A fitted model's guesses for materials that may not exist:

At the ML-r²SCAN+U level, Y₂Mn₂S₇ in Fd-3m shows an estimated band gap Eg of 0.04 eV.
According to ML-HSE06 with spin–orbit coupling, the Ga₀.₇₅Al₀.₂₅As/Al₀.₉₃₇₅Ga₀.₀₆₂₅As₀.₇₅Sb₀.₂₅ interface grown on Si₀.₂₈₁₂₅Ge₀.₇₁₈₇₅(001) (remark: this method failed a lab check) has a valence band step from Al₀.₉₃₇₅Ga₀.₀₆₂₅As₀.₇₅Sb₀.₂₅ to Al₀.₂₅Ga₀.₇₅As of -0.09 eV.